cubic ScSb(100)/triclinic HfZrO4(110) [baddeleyite (110)] contact, lattice match 2 by ML-r2SCAN+rVV10 with HSE06 band edges (remark: this method failed a lab check) => electron barrier 1.25 eV
fcc platinum, dilute Cr dopant by ML-r²SCAN => heat of solution from its element -1.54 eV
Ta12C7N (P1, no. 1) by ML-r²SCAN => predicted band gap 0.00 eV
KMgAsO4 (P63) by ML-r²SCAN => hole mass 8.7 m_e